Machine-learning estimates, not calculations

| crystal | system | method | remark | +1/0 thermodynamic level (from VBM) [eV] |
|---|---|---|---|---|
| 4H-SiC | nearest-neighbour configuration of the Mg-on-C substitution and the H interstitial | ML-estimated HSE06 | shallow levels aren't counted | 1.07 |